Properties predicted by machine learning for known or invented materials:

triclinic CdGaAsTe in No. 2, tellurium on the arsenic site by ML-r2SCAN with HSE06 band edges (remark: further charges may be stable) → donor ionization energy (0/+) 0.01 eV
orthorhombic CaZnAl in No. 62 by ML-r2SCAN meta-GGA → smallest principal plasma frequency 3.29 eV